# Estimates from a network trained on simulations for possibly hypothetical materials (not calculations)

Crystal, Symmetry, Method, Estimated band-gap energy [eV]
BaHf2P3, P21/c, ML-DFT-r2SCAN, 0.00